Calculated results with some random noise added

crystal & space group & case & theory & remark & result \\
\hline
fluorite-type calcium fluoride & Fm$\bar{3}$m, #225 & vacancy-mediated indium diffusion on the calcium sublattice, charge state -1 & approximate r²SCAN & - & 3D migration energy barrier E$_m$ 2.22 eV \\
wurtzite zinc(II) oxide & P6$_3$mc, #186 & vacancy-mediated silicon diffusion on the zinc sublattice, charge state 0 & approximate r²SCAN & - & migration energy barrier E$_m$ parallel to the (0 0 1) plane 3.13 eV \\
Al2O3 & R-3c & Be migration by the interstitial mechanism, corundum, charge +2 & approximate HSE & - & 3D migration energy barrier E$_m$ 1.32 eV \\
Ti & P63/mmc & Co migration by the vacancy mechanism, hcp, on Ti's site, paired with a vacancy of Ti & approximate r²SCAN & The search reached its limit of time before it had tried every likely hop, so a lower path is likelier than usual & 3D migration energy barrier E$_m$ 0.42 eV \\
bulk 2H-tungsten diselenide & P6$_3$/mmc, #194 & interstitial boron diffusion, charge state +1 & approximate HSE & - & migration energy barrier E$_m$ parallel to the (0 0 1) plane 1.9 eV \\
anatase titania & I4$_1$/amd, #141 & interstitial silver diffusion, charge state +1 & approximate r²SCAN & - & 3D migration energy barrier E$_m$ 0.88 eV \\
rhombohedral LAO & R$\bar{3}$c, #167 & interstitial gallium diffusion, charge state +3 & approximate HSE & - & migration barrier E$_m$ in the [1 2 $\bar{1}$] direction 0.65 eV \\
4H-silicon carbide & P6$_3$mc, #186 & interstitial indium diffusion, charge state +1 & approximate r²SCAN & - & migration energy barrier E$_m$ parallel to the (0 0 1) plane 3.43 eV \\
bulk 2H-tungsten disulphide & P6$_3$/mmc, #194 & interstitial nitrogen diffusion, charge state -1 & approximate r²SCAN & - & migration energy barrier E$_m$ parallel to the (0 0 1) plane 2.35 eV \\
SnO & P4/nmm & Mn migration by the interstitial mechanism, tetragonal, charge +2, unpaired electrons: 5 & approximate r²SCAN & - & migration energy barrier E$_m$ parallel to the (0 0 1) plane 0.3 eV \\
hexagonal lanthana & P$\bar{3}$m1, #164 & vacancy-mediated indium diffusion on the lanthanum sublattice, charge state -3 & approximate r²SCAN & - & migration energy barrier E$_m$ parallel to the (0 0 1) plane 1.66 eV \\
monoclinic hafnia & P2$_1$/c, #14 & vacancy-mediated tungsten diffusion on the hafnium sublattice, charge state -2 & approximate HSE & The r2SCAN search in the smaller supercell gave a path whose top lies 0.2 eV above this path's highest saddle in that same cell & migration barrier E$_m$ in the [0 0 1] direction 3.49 eV \\